Task: estimate the ML-DFT-r2SCAN result for tetragonal K₂POF₅ [I4mm, no. 107].
Answer: hole DOS mass mdh 13.4 m0

Q: What does ML-r2SCAN+rVV10 give for Si12H9FN2S [P-1]?
A: The hole DOS mass mdh is 2.93 m0.

Q: What does ML-r2SCAN+U give for trigonal Ti₂MnSr₃O₉ [P-3m1, no. 164]?
A: The hole DOS mass mdh is 5.0 m0.

Task: estimate the ML-DFT-r2SCAN result for Be4SiO3N2 [Cmc21].
Answer: hole DOS mass mdh 2.58 m0

Q: What does ML-DFT-r2SCAN give for trigonal MoTl₂O₄ [P-3m1, no. 164]?
A: The hole DOS mass mdh is 3.01 m0.

Task: estimate the ML-r2SCAN+rVV10 result for orthorhombic C₄H₂₄B₂MgN₄ [P2₁2₁2, no. 18].
Answer: hole DOS mass mdh 7.8 m0

Q: What does ML-DFT-r2SCAN give for orthorhombic IrRb₂F₇ [Cmme, no. 67]?
A: The hole DOS mass mdh is 25.3 m0.

Q: What does ML-r2SCAN+rVV10 give for orthorhombic CuOHBr [Pbca, no. 61]?
A: The hole DOS mass mdh is 4.3 m0.

Q: What does ML-DFT-HSE06 give for monoclinic Sc₁₅Gd₃Tb₂O₃₀ [P2₁/c, no. 14]?
A: The hole DOS mass mdh is 3.85 m0.

Task: estimate the ML-DFT-r2SCAN result for Bi(SiO3)F [P-62m].
Answer: hole DOS mass mdh 3.40 m0

Task: estimate the ML-DFT-r2SCAN result for trigonal GaAgBaF₆ [P312, no. 149].
Answer: hole DOS mass mdh 34.4 m0

Task: estimate the ML-HSE06+SOC result for rhombohedral Cu₅Y₆As₃S₇ [R3m, no. 160].
Answer: hole DOS mass mdh 0.73 m0

Task: estimate the ML-DFT-r2SCAN result for trigonal YLi₂NaAs₂ [P-3m1, no. 164].
Answer: hole DOS mass mdh 0.60 m0

Task: estimate the ML-DFT-r2SCAN result for triclinic Sn₁₅NiO₃₁ [P1, no. 1].
Answer: hole DOS mass mdh 7.8 m0

Task: estimate the ML-DFT-r2SCAN result for NaBa4Fe2B8O18Br3 [P42nm].
Answer: hole DOS mass mdh 4.5 m0

Task: estimate the ML-r2SCAN+rVV10 result for monoclinic Cr₃H₁₄C₁₄Cl₂O₅ [C2, no. 5].
Answer: hole DOS mass mdh 19.4 m0

Q: What does ML-r2SCAN+rVV10 give for tetragonal AuCs₂Br₇ [I4/mmm, no. 139]?
A: The hole DOS mass mdh is 4.8 m0.

Task: estimate the ML-DFT-r2SCAN result for monoclinic PbNi₂F₈ [C2/m, no. 12].
Answer: hole DOS mass mdh 15.2 m0

Q: What does ML-r2SCAN+rVV10 give for triclinic C₆H₅BrN₂O₂ [P-1, no. 2]?
A: The hole DOS mass mdh is 6.5 m0.

Task: estimate the ML-DFT-r2SCAN result for trigonal Bi₂SrO₆ [P-31m, no. 162].
Answer: hole DOS mass mdh 12.8 m0

Task: estimate the ML-r2SCAN+rVV10 result for triclinic C₁₄H₁₆CoO₉ [P-1, no. 2].
Answer: hole DOS mass mdh 11.6 m0

Q: What does ML-DFT-r2SCAN give for Pu3Sc3As2H2O18 [Cmmm]?
A: The hole DOS mass mdh is 10.6 m0.

Task: estimate the ML-r2SCAN+U+rVV10 result for rhombohedral PbTl₂SBr₆ [R-3, no. 148].
Answer: hole DOS mass mdh 2.10 m0

Q: What does ML-r2SCAN+rVV10 give for C6H14N8O4 [P21/c]?
A: The hole DOS mass mdh is 7.9 m0.

Q: What does ML-DFT-r2SCAN give for cubic La₃RbF₁₀ [Fm-3m, no. 225]?
A: The hole DOS mass mdh is 17.9 m0.

Task: estimate the ML-DFT-r2SCAN result for orthorhombic CoTe₃As₃Rh₂ [Pna2₁, no. 33].
Answer: hole DOS mass mdh 0.84 m0

Task: estimate the ML-r2SCAN+rVV10 result for Te4H12CuN10O2 [P21/c].
Answer: hole DOS mass mdh 6.4 m0

Task: estimate the ML-r2SCAN+rVV10 result for triclinic B₇H₁₈Br₂N₄OIrS [P-1, no. 2].
Answer: hole DOS mass mdh 9.0 m0

Q: What does ML-DFT-r2SCAN give for InTlF4 [I41/a]?
A: The hole DOS mass mdh is 7.7 m0.

Q: What does ML-DFT-r2SCAN give for monoclinic Nb₂Ca₂O₇ [C2/m, no. 12]?
A: The hole DOS mass mdh is 5.0 m0.

Task: estimate the ML-r2SCAN+rVV10 result for monoclinic C₄H₅CdN₂O₄P [P2₁/c, no. 14].
Answer: hole DOS mass mdh 5.8 m0

Q: What does ML-r2SCAN+rVV10 give for Te9H9CuGeO2S [P-1]?
A: The hole DOS mass mdh is 2.80 m0.